Estimates for ideal, clean interfaces

According to ML-estimated r²SCAN+rVV10, LaGa2(10-11) deposited on SrCuAs(0001) (remark: this method failed a lab check: work of separation) has a work of separation of 0.79 J/m².

At the ML-estimated r²SCAN+rVV10 level, zirconium diselenide (0001) deposited on gadolinium niobate (110) shows a work of separation of 0.42 J/m².